Predictions of a model fitted to DFT for known or invented materials

| Formula | Symmetry | Functional | Remark | Estimated E<sub>g</sub> [eV] |
|---|---|---|---|---|
| hexagonal monocalcium aluminate | - | ML-HSE06 | - | 6.0 |
| GeCd<sub>2</sub>ZnSb<sub>4</sub> | I2<sub>1</sub>2<sub>1</sub>2<sub>1</sub> | ML-HSE06 | - | 0.3 |
| MgWO<sub>4</sub> (magnesium tungstate) | P2/c | ML-DD-r2SCANH with spin-orbit coupling | - | 5.8 |
| TcClF3 | P42/mnm | ML-HSE06 | - | 3.1 |
| Ba4Na4PrNd3Si12S36 | P1 | ML-HSE06 | 4f levels left out | 3.6 |
| Os4ZnAl6Si | P2 | ML-HSE06 | - | 1.0 |
| La<sub>2</sub>TiNbO<sub>7</sub>F | P-1 | ML-HSE06 | - | 5.1 |
| CaMnInCl<sub>5</sub> | C2/c | ML-HSE06 | - | 4.6 |
| (C<sub>2</sub>H<sub>5</sub>N<sub>4</sub>)(NO<sub>3</sub>) | Cc | ML-HSE06 | - | 4.4 |
| Sb<sub>2</sub>B<sub>3</sub>N<sub>3</sub>TeI | P321 | ML-HSE06 | - | 1.0 |
| Rb<sub>2</sub>SeO | P-3m1 | ML-HSE06 | - | 2.5 |
| triclinic ordered ZrAg2Te0.5Se0.5S6 | P1, triclinic | an ML model of an optimally tuned hybrid with spin-orbit coupling | - | 1.6 |